Estimates, from a fitted model

# ML-estimated band-gap energy [eV]; ML-estimated high-frequency dielectric constant
Te0.85S0.15Pb2Se 0.29 24.8
BaMnGe2O6 3.19 3.24
YGaS3 2.87 5.5
MgAl1.15Fe0.85O4 (magnesium aluminum iron oxide) 2.56 3.53
Na2Si2Hg3Te8 1.29 9.0
Cs4PbS3 (cesium lead sulfide) [#130] 2.51 3.94
K3Sn2Pb3I17 (potassium tin lead iodide) 1.95 5.0
C0.99P0.01O 6.23 1.99